A fitted model's guesses (not calculations).

Compound & Space group & Functional & Plasma frequency [eV] \\
\hline
Ba8PdCu2Ti & P2/m & ML-r2SCAN meta-GGA & 1.44 \\
Mg10Si2Pt3Au5 & No. 44 & ML-r2SCAN meta-GGA & 4.74 \\